# Predictions of a model fitted to DFT for possibly hypothetical materials (not calculations)

We ran ML-r2SCAN on Mn2W3O8 (Cm) and found that its r2SCAN-BTE orientationally averaged lattice thermal conductivity at 300 K in the isotopically pure limit is 9 W/m-K. When C9H12ClN3O4 (P-1, #2) (temperature: 300) is calculated with ML-r2SCAN, the r2SCAN-BTE orientationally averaged lattice thermal conductivity at 300 K in the isotopically pure limit is 1.4 W/m-K. We ran ML-r2SCAN+rVV10 on Rb2MgSnS4 (I-42m) (at 300 K) and found that its lattice thermal conductivity without isotope scattering is 2.2 W/m-K. We ran ML-r2SCAN on antifluorite K2Te and found that its r2SCAN-BTE orientationally averaged lattice thermal conductivity at 300 K in the isotopically pure limit is 2.6 W/m-K.